Calculated results with some random noise added

| Compound | Symmetry | Case | Functional | Remark | Result |
|---|---|---|---|---|---|
| tetragonal germanium dioxide | - | nitrogen-arsenic pair (N$_{O}$–As$_{Ge}$) | approximate HSE06 | As_Ge–N_O(+4) has rearranged away from the named sites; As_Ge–N_O(+4) may not be converged | (+4/+1) thermodynamic transition level above the valence band edge 0.2 eV |
| baddeleyite (zirconia) | - | titanium-calcium pair (Ti$_{Zr}$–Ca$_{Zr}$) | approximate HSE06 | the host may rearrange around Ca_Zr–Ti_Zr(0); the host may rearrange around Ca_Zr(0) | E$_{bind}$ (neutral pair from neutral constituents, isolated defects minus complex) 0.83 eV |
| cubic SiC (silicon carbide) | F$\bar{4}$3m, no. 216 | vacancy-mediated tin diffusion on the silicon sublattice, 3C, singly negative, unpaired electrons: 1 | approximate HSE06 | The final single points moved r2SCAN's barrier by -0.13 eV, so it depends on the k-points, or on which electronic state a run finds; At the lowest form or the saddle a carrier is only weakly bound, and spreads over much of the supercell | 3D migration barrier 4.76 eV |
| orthorhombic HfO$_{2}$ (hafnium oxide) | Pca2$_{1}$, no. 29 | titanium-magnesium pair (Ti$_{Hf}$–Mg$_{Hf}$) | approximate HSE06 | Mg_Hf–Ti_Hf(-4) may not be converged | E$_{bind}$ (Fermi energy at the conduction band edge, isolated defects minus complex) -0.95 eV |
| bixbyite In2O3 | Ia-3 | Si on In's site next to Ti on In's site | approximate HSE06 | - | E$_{bind}$ ((Si$_{In}$–Ti$_{In}$)[+3] formed from Si$_{In}$[+1] + Ti$_{In}$[+1] + h⁺, isolated defects minus complex) 0.59 eV |
| AlN (aluminum nitride) | - | vacancy-zinc pair (V$_{Al}$–Zn$_{Al}$) | approximate HSE06 | Zn_Al–v_Al(-4) may not be converged; Zn_Al–v_Al can rearrange into a lower defect; v_Al can rearrange into a lower defect | E$_{bind}$ ((Zn$_{Al}$–V$_{Al}$)[-4] formed from Zn$_{Al}$[-1] + V$_{Al}$[-3], isolated defects minus complex) -1.5 eV |
| trigonal SiO$_{2}$ (silica) | P3$_{2}$21, no. 154 | chromium diffusing interstitially, α-quartz, doubly positive, unpaired electrons: 4 | approximate HSE06 | - | [0 0 1] migration barrier 0.2 eV |
| monoclinic HfZrO$_{4}$ (HZO) | Pc, no. 7 | yttrium-yttrium pair (Y$_{Hf}$–Y$_{Hf}$), an ordered alloy | approximate HSE06 | - | E$_{bind}$ (neutral pair from neutral constituents, isolated defects minus complex) 0.43 eV |
| MgO (magnesium oxide) | - | nitrogen-fluorine pair (N$_{O}$–F$_{O}$) | approximate HSE06 | - | E$_{bind}$ ((F$_{O}$–N$_{O}$)[+1] formed from F$_{O}$[+1] + N$_{O}$[0], isolated defects minus complex) -0.19 eV |
| rhombohedral YOF (yttrium oxyfluoride) | R$\bar{3}$m, no. 166 | hydrogen diffusing interstitially, rhombohedral, singly negative | approximate HSE06 | - | 3D migration barrier 0.76 eV |
| rhombohedral perovskite lanthanum aluminate | - | oxygen–aluminum divacancy (V$_{O}$–V$_{Al}$) | approximate HSE06 | the host may rearrange around v_Al–v_O(+3); the host may rearrange around v_Al(+1) | E$_{bind}$ ((V$_{Al}$–V$_{O}$)[+3] formed from V$_{Al}$[+1] + V$_{O}$[+2], isolated defects minus complex) 1.42 eV |
| ZnSe | F-43m | Al migration by the interstitial mechanism, zinc-blende, charge +1 | approximate r2SCAN | - | 3D migration barrier 1.37 eV |
| MoS2 | P63/mmc | Si migration by the interstitial mechanism, bulk 2H, charge +2 | approximate r2SCAN | - | (0 0 1) in-plane migration barrier 1.71 eV |
| zinc-blende GaAs | F-43m | Se on As's site next to a vacancy of As | approximate HSE06 | the host may rearrange around Se_As–v_As(0); Se_As–v_As can rearrange into a lower defect; v_As can rearrange into a lower defect | E$_{bind}$ (neutral pair from neutral constituents, isolated defects minus complex) 1.65 eV |
| zinc-blende boron nitride | - | sulfur-carbon pair (S$_{N}$–C$_{B}$) | approximate HSE06 | C_B–S_N can rearrange into a lower defect | E$_{bind}$ ((C$_{B}$–S$_{N}$)[+1] formed from C$_{B}$[0] + S$_{N}$[+1], isolated defects minus complex) 0.86 eV |
| alpha-alumina | - | magnesium-fluorine pair (Mg$_{Al}$–F$_{O}$) | approximate HSE06 | - | E$_{bind}$ ((F$_{O}$–Mg$_{Al}$)[+1] formed from F$_{O}$[+1] + Mg$_{Al}$[0], isolated defects minus complex) 0.34 eV |
| Si (silicon) | - | carbon-tin pair (C$_{i}$–Sn$_{Si}$) | approximate HSE06 | - | E$_{bind}$ ((Sn$_{Si}$–C$_{i}$)[-1] formed from Sn$_{Si}$[0] + C$_{i}$[-1], isolated defects minus complex) 0.71 eV |
| hexagonal Si$_{3}$N$_{4}$ (silicon nitride) | P6$_{3}$/m, no. 176 | arsenic diffusing interstitially, β-phase, singly positive | approximate r2SCAN | - | [0 0 1] migration barrier 0.15 eV |
| rutile SnO2 | P42/mnm | Zn on Sn's site next to Zn on Sn's site | approximate HSE06 | - | E$_{bind}$ ((Zn$_{Sn}$–Zn$_{Sn}$)[-3] formed from Zn$_{Sn}$[-2] + Zn$_{Sn}$[-1], isolated defects minus complex) -0.3 eV |
| cubic yttrium oxide | - | oxygen-fluorine pair (O$_{i}$–F$_{O}$) | approximate HSE06 | the host may rearrange around F_O–O_i(+2) | E$_{bind}$ ((F$_{O}$–O$_{i}$)[+2] formed from F$_{O}$[+1] + O$_{i}$[+1], isolated defects minus complex) -0.47 eV |
| 2H-tungsten diselenide | - | nitrogen-nitrogen pair (N$_{Se}$–N$_{Se}$) | approximate HSE06 | N_Se–N_Se(-1) has its parts in two layers | (0/-1) thermodynamic transition level below the conduction band edge 0.95 eV |
| Ge | Fd-3m | C migration by the vacancy mechanism, diamond-cubic, on Ge's site, paired with a vacancy of Ge, charge 0 | approximate HSE06 | The final single points moved r2SCAN's barrier by -0.16 eV, so it depends on the k-points, or on which electronic state a run finds; At the lowest form or the saddle a carrier is only weakly bound, and spreads over much of the supercell | 3D migration barrier 1.81 eV |
| tetragonal HfSiO$_{4}$ (hafnium silicate) | I4$_{1}$/amd, no. 141 | silicon-fluorine pair (Si$_{Hf}$–F$_{O}$) | approximate HSE06 | - | E$_{bind}$ ((F$_{O}$–Si$_{Hf}$)[0] formed from F$_{O}$[+1] + Si$_{Hf}$[-1], isolated defects minus complex) 1.52 eV |
| hexagonal La2O3 | P-3m1 | Hf on La's site next to Si on La's site | approximate HSE06 | the host may rearrange around Hf_La–Si_La(0) | E$_{bind}$ ((Hf$_{La}$–Si$_{La}$)[0] formed from Hf$_{La}$[+1] + Si$_{La}$[-1], isolated defects minus complex) 0.43 eV |